ML-r2SCAN+rVV10 with HSE06 band edges predicts that Sr on Ag's site in Ag2Al2Te3Se (C2) (in the growth that favours it most) (remark: further charges may be stable) has a defect formation energy of the -1 charge state for E<sub>F</sub> at the valence band edge of 4.76 eV.

ML-r2SCAN+rVV10 with HSE06 band edges gives As on S's site in SeS (Pnma) (in the growth that favours it most) (remark: further charges may be stable) a defect formation energy of the -1 charge state for E<sub>F</sub> at the valence band edge of 1.92 eV.